Neural-network predictions for materials that may not exist (not calculations)

When tetragonal ScIr₂SiGe [P4/nmm, no. 129] is calculated with ML-r2SCAN meta-GGA, the solar absorptance αs (opaque) is 46.2 %. When orthorhombic SiOF₂ [Pnma, no. 62] is calculated with ML-r2SCAN+rVV10, the atomic volume is 14.0 A^3/atom. When Ag2MoO4 [Fddd] is calculated with ML-r2SCAN meta-GGA, the F_vib(200 K) is 28.4 meV atom⁻¹. We ran ML-HSE06+SOC on Mg0.3125Zn0.6875O/In0.0625Al0.9375N on ZnO(0001) and found that its estimated bandgap of Mg₀.₃₁₂₅Zn₀.₆₈₇₅O is 3.25 eV. When RbZn2(BTe3)Br2 [R32] is calculated with ML-r2SCAN meta-GGA, the electron-polaron mass m_pol is 0.78 m_0. When orthorhombic intermetallic SrAgAuGa₂ [Imm2, no. 44] is calculated with ML-r2SCAN meta-GGA, the real part ε1 of the complex permittivity for 633 nm light is -9.7. We ran ML-r2SCAN meta-GGA on orthorhombic intermetallic V₄RhPt₅ [Pmmm, no. 47] and found that its ρ0λ along the best axis is 9.6 ×10⁻¹⁶ Ω m². When tetragonal scandium zinc copper arsenide (Sc₄ZnCuAs₂) [I4̄m2, no. 119] is calculated with ML-r2SCAN meta-GGA, the interband ε2 at 0.75 eV is 33.4.